1. Ti8Al8Ir7PdRh8 (Imm2, No. 44), Rh–Ti antisite pair, charge: 0: ML-r²SCAN energy to exchange two nearby atoms 1.0 eV
2. La2TiIr3P4 (R3m, No. 160): ML-r²SCAN bulk modulus 156 GPa
3. cadmium selenide (F-43m, No. 216), interstitial H atom, in the growth regime where the defect forms most readily: ML-r2SCAN with HSE06 band edges (remark: further charges may be stable) formation energy with Fermi level in mid gap 1.3 eV
4. WAs6O12 (R-3, No. 148): ML-r²SCAN hole mass 2.0 m_e
5. Sr2FePt3 (C2/m, No. 12): ML-HSE06 predicted band gap 0.0 eV
6. Si–O glass (71 at.% Si and 29 at.% O, density 1.536 g/cm³): ML-r2SCAN+rVV10 (remark: a learned potential made the glass) formation energy -0.6 eV/atom
7. RbCuCl2F (I4/mcm, No. 140), Rb–Cl antisite pair, charge: 0: ML-r²SCAN energy to exchange two nearby atoms 3.4 eV
8. monolayer BiOI on NiSi2(111): ML-r2SCAN+rVV10 unrelaxed work of separation 0.3 J/m²